ML estimates for known or invented materials:

[ML-r2SCAN] Cu2CaGeSe4 [I-42m]: conduction-band effective mass = 0.217 m0
[ML-r2SCAN+rVV10] BaSe2O5 [C2/c]: conduction-band effective mass = 2.04 m0
[ML-r2SCAN+U, without spin-orbit coupling, over all directions] MnLi12O7 [C2]: conduction-band effective mass = 0.67 m0
[ML-r2SCAN+rVV10] C13H19Cl2NO [F-43m]: conduction-band effective mass = 5.0 m0